Machine-learning estimates, not calculations

Crystal & Method & Remark & Result \\
\hline
P3121 IrGe4(10-10) on C2221 Y3TaO7(110) & ML-predicted r²SCAN+rVV10 & this method failed a lab check: work of separation & work of interfacial separation 1.6 J/m2 \\
Ca(111) on MoN(10−11) (δ-MoN structure) & ML-predicted r²SCAN+rVV10 & this method has passed no lab check, and failed one on pairs that react & work of separation (WoS) 2.66 J/m2 \\
fcc Pd(110) on cubic Ni3Ge(110) & ML-predicted r²SCAN+rVV10 & - & work of interfacial separation 3.98 J/m2 \\
I4/mmm La2BiO2(101) on Fm-3m LiBr(100) & ML-predicted r²SCAN+rVV10 & this method failed a lab check: work of separation & work of interfacial separation 0.69 J/m2 \\
Im-3m Na(110) on Pnma Ir2Si(100) & ML-predicted r²SCAN+rVV10 & - & work of interfacial separation 1.89 J/m2 \\
L21 Co2MnAl(111) on hexagonal PbI2(0001) [4H polytype] & ML-predicted r²SCAN+rVV10 & this method failed a lab check: work of separation & work of interfacial separation 0.89 J/m2 \\
bcc Nb(110) on B2 TbMg(100) & ML-predicted r²SCAN+rVV10 & - & work of interfacial separation 2.89 J/m2 \\
tetragonal Sn(100) on orthorhombic SrSi6N8(110) & ML-predicted r²SCAN+rVV10 & this method failed a lab check: work of separation & work of interfacial separation 1.54 J/m2 \\